At the ML-HSE level, the point defect C_{O} in trigonal NiO₂ in P3̄m1 (remark: further charges may be stable) shows a donor level (+1/0) above E_v of 1.3 eV.
According to ML-r²SCAN, rhombohedral CaTe₂P₂ in R3̄m has a B_0 of 23 GPa.
According to ML-r²SCAN with HSE06's shift, amorphous Sb96P4 oxide (remark: a learned potential made the glass; this method failed a lab check) has a predicted Tauc gap of 3.0 eV.
According to ML-r²SCAN+rVV10, Cu₂GeTe₃(010) [Imm2]/MgSiAs₂(101) [I4̄2d] (remark: this method failed a lab check) has a work of separation of 0.8 J m⁻².